Approximate values from a learned model for possibly hypothetical materials (not calculations).

Task: estimate the ML-r²SCAN+rVV10 result for a Ru₄Si₃ (001)/ZnGeP₂ (110) junction, lattice match 3 (remark: this method failed a lab check).
Answer: work of separation 2.35 J/m2

Task: estimate the ML-r²SCAN result for Co₃Ir/amorphous Al₂O₃, with 7 O/nm² at the interface (remark: a learned potential made the glass).
Answer: work of adhesion Wad for rigid separation 1.90 J/m2

Task: estimate the ML-GGA-PBEsol result for ZrRh (Cmcm).
Answer: bulk modulus 173 GPa

Task: estimate the ML-r²SCAN with hybrid band edges result for amorphous Dy₀.₆Zr₀.₄O₁.₇/InAlAs₂ (remark: a learned potential made the glass; this method failed a lab check; 4f levels left out).
Answer: conduction band offset (insulator minus the semiconductor) 1.68 eV